Machine-learning estimates, not calculations

Calculations on a substitutional S dopant complexed with a Cl interstitial in C (Fd-3m) with surrogate hybrid DFT (HSE06) (remark: shallow levels aren't counted) yield a double donor level (+/2+) below E_c of 4.42 eV.